NbFeAu4 (P4/mmm); ML-r²SCAN; elastic modulus c$_{13}$ 142 GPa
monoclinic Ba$_2$O$_2$InMg$_3$ (Cm, monoclinic); ML-r²SCAN; elastic modulus c$_{13}$ 27 GPa
trigonal Cu$_6$HfAg$_2$ (P$\bar{3}$m1, trigonal); ML-r²SCAN; elastic modulus c$_{13}$ 90 GPa
tetragonal NbPdGa$_6$ (P4/mmm, tetragonal); ML-r²SCAN; elastic modulus c$_{13}$ 80 GPa
tetragonal TiMn$_2$Fe$_3$ (P4/mmm, tetragonal); ML-r²SCAN; elastic modulus c$_{13}$ 91 GPa
rhombohedral Sn$_2$Fe$_3$Si (R$\bar{3}$m, rhombohedral); ML-r²SCAN; elastic modulus c$_{13}$ 54 GPa
RaSrF4 (Pnnm); ML-r²SCAN; elastic modulus c$_{13}$ 40 GPa
monoclinic La$_4$Y$_2$O$_9$ (C2/c, monoclinic); ML-r²SCAN; elastic modulus c$_{13}$ 88 GPa
Ba(H2Se)(SeH)2 (Pmc21); ML-r2SCAN+rVV10; elastic modulus c$_{13}$ 13 GPa
Dy1 Rh4 Sn3 (P4/mmm, #123); ML-r²SCAN; elastic modulus c$_{13}$ 130 GPa
monoclinic Ba$_2$YSc (C2/m, monoclinic); ML-r²SCAN; elastic modulus c$_{13}$ 7 GPa
monoclinic CaGe$_3$S$_4$ (Pm, monoclinic); ML-r²SCAN; elastic modulus c$_{13}$ 20 GPa
Bi1 Ir2 Sb1 Se2 (P2<sub>1</sub>, #4); ML-r²SCAN; elastic modulus c$_{13}$ 74 GPa
Ta3Mn4Fe3Co2Ni4 (Amm2); ML-r²SCAN; elastic modulus c$_{13}$ 120 GPa
SnFeNiP2 (I-4m2); ML-r²SCAN; elastic modulus c$_{13}$ 68 GPa
Zr2Co2Ru (Immm); ML-r²SCAN; elastic modulus c$_{13}$ 122 GPa